Values estimated by a neural network for real and hypothetical materials (not calculations)

crystal; symmetry; functional; estimated VBM–CBM gap [eV]
Ti₄BN₂; R3̄m, No. 166; ML-r2SCAN; 0.00
Sc₉Ti₁₆Re₁₂Ir₈N₁₆; Cmmm, No. 65; ML-r2SCAN; 0.00
RaCaOsO₆; P312, No. 149; ML-r2SCAN; 1.44
Ca₂AgGa₃; Cm, No. 8; ML-r2SCAN; 0.00
InCu19PbO14; Cmmm; ML-r²SCAN+rVV10; 0.58
Sr₃Te₂F; P3̄m1, No. 164; ML-r2SCAN; 0.00
Cs₂LaCeCd₂S₆; P1̄, No. 2; ML-r²SCAN+rVV10; 0.98
Ba₂Ga₆ZnSn; C2/m, No. 12; ML-r2SCAN; 0.00